Surrogate-model predictions

When Pnma Ru2Si(001) on Fd-3m LaPt2(110) is calculated with ML-estimated r²SCAN+rVV10, the work per unit area to separate the interface into two free surfaces is 3.65 J/m2.

When a Ce (111)/Y-terminated YB2 (11−21) (aluminium diboride type) stack is calculated with ML-estimated r²SCAN+rVV10 (remark: this method has passed no lab check, and failed one on pairs that react), the reversible work per unit area to separate the interface into two free surfaces is 1.94 J/m2.

When the cubic LaPd3 (100)/tetragonal PdS (001) interface is calculated with ML-estimated r²SCAN+rVV10 (remark: this method failed a lab check: work of separation), the work per unit area to separate the interface into two free surfaces is 2.63 J/m2.

We ran ML-estimated r²SCAN+rVV10 on Pm-3m RuAl(111) on P63/mmc Li3P(0001) (remark: this method failed a lab check: work of separation) and found that its work per unit area to separate the interface into two free surfaces is 3.17 J/m2.

We ran ML-estimated r²SCAN+rVV10 on the tetragonal OsAl2 (001)/rhombohedral GeTe (11-20) interface and found that its work per unit area to separate the interface into two free surfaces is 1.4 J/m2.

When P63/mmc TaS2(0001) on I-42d CuInSe2(103) is calculated with ML-estimated r²SCAN+rVV10 (remark: this method failed a lab check: work of separation), the work per unit area to separate the interface into two free surfaces is 0.37 J/m2.

We ran ML-estimated r²SCAN+rVV10 on the hexagonal Ti2GaN (0001)/rhombohedral Ti5Al2C3 (0001) interface and found that its work per unit area to separate the interface into two free surfaces is 4.88 J/m2.

When the cubic Al (100)/rhombohedral Bi2Te2Se (0001) interface is calculated with ML-estimated r²SCAN+rVV10 (remark: this method failed a lab check: work of separation), the work per unit area to separate the interface into two free surfaces is 0.43 J/m2.

When the cubic ThN (100)/orthorhombic Pt2Ge3 (100) interface is calculated with ML-estimated r²SCAN+rVV10, the work per unit area to separate the interface into two free surfaces is 2.68 J/m2.

We ran ML-estimated r²SCAN+rVV10 on the cubic Ca (110)/orthorhombic RuB2 (110) interface and found that its work per unit area to separate the interface into two free surfaces is 2.72 J/m2.

We ran ML-estimated r²SCAN+rVV10 on Fm-3m PaAs(100) on R-3m RbDyO2(10-11) (remark: this method failed a lab check: work of separation) and found that its work per unit area to separate the interface into two free surfaces is 1.32 J/m2.

We ran ML-estimated r²SCAN+rVV10 on the cubic NdTe (100)/rhombohedral Ga2O3 (0001) interface (remark: this method failed a lab check: work of separation) and found that its work per unit area to separate the interface into two free surfaces is 1.62 J/m2.

When the tetragonal TiAl3 (112)/monoclinic CaAl4O7 (110) interface is calculated with ML-estimated r²SCAN+rVV10 (remark: this method failed a lab check: work of separation), the work per unit area to separate the interface into two free surfaces is 1.58 J/m2.

We ran ML-estimated r²SCAN+rVV10 on the cubic AlP (100)/rhombohedral CuFeO2 (01-12) interface and found that its work per unit area to separate the interface into two free surfaces is 1.01 J/m2.

When the hexagonal WN (10-10)/cubic ScPd3 (110) interface is calculated with ML-estimated r²SCAN+rVV10, the work per unit area to separate the interface into two free surfaces is 2.39 J/m2.

We ran ML-estimated r²SCAN+rVV10 on the tetragonal MoB (001)/orthorhombic BaAg2 (011) interface and found that its work per unit area to separate the interface into two free surfaces is 1.82 J/m2.